formula	space group	system	functional	remark	result
Hg$_{0.375}$Cd$_{0.125}$Mg$_{0.5}$Te/In$_{0.875}$Ga$_{0.125}$As$_{0.3125}$P$_{0.6875}$ heterostructure, coherently strained to (110)-oriented CdTe	-	-	ML-HSE06 + spin-orbit coupling	this method failed a lab check	valence band lineup (first layer measured from the second layer) -0.35 eV
dysprosium nickel aluminum germanide (Dy$_3$NiAl$_3$Ge$_2$)	P-62m	-	ML-PBEsol + spin-orbit coupling	-	resistivity ρ at 300 K 45.0 uOhm cm
aluminum boride (AlB$_8$)	P2$_1$	(001) face	ML-r²SCAN	-	surface energy 2.14 J m-2
gold palladium germanide (AuPdGe)	P4/nmm	interstitial germanium (Ge$_{i}$) diffusion, path: the easiest	ML-r2SCAN on a learned potential's paths	-	diffusion energy barrier 0.32 eV
NdRu2O5	Cmcm	-	ML-r²SCAN	-	Drude plasma energy ħΩ_p 1.49 eV
amorphous Sn-doped Bi$_2$O$_3$ (17 cation % Sn)	-	-	ML-r2SCAN with HSE06's shift	a learned potential made the glass; this method failed a lab check	estimated Tauc gap 3.02 eV
CaMg$_2$N$_2$ (0001) [P-3m1] on a Hf$_3$Al$_3$C$_5$ (0001) [P6$_3$/mmc] substrate	-	-	ML-r2SCAN+rVV10	this method failed a lab check	ideal work of separation 1.85 J m-2
amorphous Y-W-Nb-O (cation ratio Y:W:Nb = 48:41:11)	-	-	ML-r2SCAN+rVV10	a learned potential made the glass	Young's modulus (Y) 67 GPa
Co(0001) on HfO2(111) (baddeleyite structure)	-	-	ML-r2SCAN+rVV10 with HSE06 band edges	-	Φ$_{Bn}$ 1.90 eV
SrF$_2$ (111) [Fm-3m] on a Ga$_2$Te$_5$ (121) [I4/m] substrate	-	-	ML-r2SCAN+rVV10	this method failed a lab check	ideal work of separation 0.32 J m-2
amorphous Ni70Pb30	-	-	ML-r²SCAN	a learned potential made the glass	formation energy E$_f$ 0.14 eV atom⁻¹
SnSiS$_3$(010) surface	P2$_1$/c	from the bulk band edges	ML-HSE06	-	valence band maximum below the vacuum level 6.00 eV
Cs$_3$AlTe$_3$Au$_2$	Cmc2$_1$	-	ML-r2SCAN+rVV10	-	K$_0$ 17.8 GPa
LaThGe$_2$MoN$_7$(201) surface	Cmm2	-	ML-r²SCAN	-	surface energy 1.34 J m-2
amorphous Si48Al44Ta8 oxynitride with 14% N	-	-	ML-r²SCAN	a learned potential made the glass	energy of formation -2.69 eV atom⁻¹
rubidium lithium vanadium sulfide (Rb$_2$LiVS$_4$)	C2/c	-	ML-HSE06	-	estimated electronic band gap 2.39 eV
Ca(111) on ZnAl2O4(001) (spinel structure)	-	-	ML-r2SCAN+rVV10	this method failed a lab check	ideal work of separation 1.49 J m-2
Mo3AuN	Pm-3m	-	ML-r²SCAN	-	resistivity ρ at 300 K 31.3 uOhm cm
lanthanum germanide (La$_6$Ge)	P2$_1$/m	-	ML-r²SCAN	-	ΔH$_f$ -0.27 eV atom⁻¹
Cs2Li7Sb3	R3m	O on Sb's site	ML-r2SCAN with HSE06 band edges	further charges may be stable	(0/−) charge transition level above the VBM 1.27 eV
SnFe4Zn	F-43m	-	ML-r²SCAN	-	K$_0$ 120 GPa
Cr$_3$ZnFe$_2$(CO$_3$)$_6$	P-1	-	ML-r²SCAN	-	estimated electronic band gap 0.84 eV
La-Nd-Rh compound La$_3$Nd$_2$Rh$_4$	P2$_1$/c	-	ML-r2SCAN+rVV10	-	K$_0$ 75 GPa
Zr2Ga on Si(110), with segregated Cl	-	-	ML-r²SCAN	-	interface energy per unit area -0.37 J m-2
Ba3CaNiO6	R-3c	-	ML-r²SCAN	-	average electron effective mass 6.3 m0
Ga-Ba-Pb compound Ga$_2$BaPb$_3$	P6/mmm	(11-21) face	ML-PBEsol	-	surface energy 0.40 J m-2
Pt$_5$Ga$_3$/O-terminated diamond (100) stack	-	-	ML-r²SCAN	-	interface energy per unit area -1.17 J m-2
ordered Mg$_{1.5}$Cd$_{1.5}$P$_2$O$_8$(010) surface	C2	from the bulk band edges	ML-HSE06	-	valence band maximum below the vacuum level 8.47 eV
amorphous Al57Si43 oxynitride with 11% N	-	-	ML-r2SCAN with HSE06's shift	a learned potential made the glass; this method failed a lab check	estimated Tauc gap 5.79 eV
amorphous gallium-arsenic-selenium (21 at.% Ga, 33 at.% As and 46 at.% Se)	-	-	ML-HSE06	a learned potential made the glass	estimated band gap excluding tail states 2.07 eV
interface between Sr (111) and delafossite-type PtCoO$_2$ (01−12)	-	-	ML-r2SCAN+rVV10	this method failed a lab check	ideal work of separation 2.82 J m-2
As2O5	C2/m	-	ML-HSE06	-	high-frequency dielectric constant ε$_∞$ 3.26